Learned estimates of DFT results for known or invented materials.

With ML-r2SCAN+rVV10 and r2SCAN, we obtain for InGeS<sub>3</sub> (#162) a Fröhlich electron-phonon coupling parameter for holes of 1.57.
With ML-r2SCAN, we obtain for AlPt<sub>2</sub>Pd<sub>8</sub> (#12) an imaginary relative permittivity (2nk) at 633 nm of 20.0.
Calculations on C<sub>5</sub>AgS<sub>8</sub> (#216) with ML-r2SCAN yield a dip reflectance of 12.4 %.
With ML-r2SCAN, we obtain for Zn<sub>4</sub>Ca<sub>3</sub>Mg (#223) a real part of the dielectric constant at a wavelength of 633 nm of -9.1.
With ML-r2SCAN, we obtain for GeW<sub>4</sub>S<sub>8</sub> (#186) a crystal binding energy relative to isolated atoms of 5.26 eV per atom.
Calculations on Al<sub>2</sub>CuYSi (#107) with ML-r2SCAN yield a theoretical density of 4.49 g/cm3.
Calculations on LiTeCl<sub>4</sub> (#225) with ML-r2SCAN+rVV10 yield an Im ε<sub>inter</sub> at ħω = 2 eV of 1.28.
Calculations on Au(001) on LaPO4(001) (monazite structure) with ML-r2SCAN+rVV10 (remark: this method failed a lab check) yield a Young's contact angle of 125 deg.
With ML-HSE06, we obtain for interstitial Te in KInTe (Pnma) (remark: further charges may be stable) an E<sub>CBM</sub> - E(+1/0) of 1.04 eV.
With ML-r2SCAN, we obtain for Al<sub>6</sub>Mn (#225) a largest atomic magnetic moment of 2.04 Bohr magnetons.
Calculations on the point defect La<sub>Ca</sub> in calcium pyrotantalate (#12) (growth conditions giving the lowest defect formation energy) with ML-r2SCAN with HSE06 band edges (remark: further charges may be stable) yield a formation energy at the VBM for charge state -1 of 7.06 eV.
With ML-r2SCAN+rVV10, we obtain for Nb<sub>12</sub>P<sub>7</sub> (#174) a crystal binding energy relative to isolated atoms of 6.52 eV per atom.